crystal  space group  functional  refractive index
Ba2LaBS5  No. 2  ML-hybrid DFT (HSE06)  2.18
La21SiAg2Ir7Se45  No. 8  ML-hybrid DFT (HSE06)  2.89
Cr2Ge2As4WO18  No. 15  ML-r2SCAN and HSE06  1.92
SrIrO3  No. 167  ML-r2SCANh, of the electrons alone, at long wavelengths  3.47
Nd2MgZrO6  No. 14  ML-hybrid DFT (HSE06)  2.01
Sr3Hf2TiO9  No. 164  ML-DFT (r2SCAN)  2.12
LaY3Sc4O12  No. 6  ML-hybrid DFT (HSE06)  2.03
Sr5Ag2H2F18  No. 70  ML-hybrid DFT (HSE06)  1.538
ordered Cs0.5K0.5LuW2O8  No. 69  ML-DFT (r2SCAN)  1.93
LiMnF3  No. 62  ML-r2SCAN+U and HSE06  1.474
Rb2Co(SeO3)2  No. 12  ML-r2SCAN+U and HSE06  1.74
ordered CaVBr0.75Cl0.25O3  No. 1  ML-r2SCAN and r2SCAN+rVV10  1.96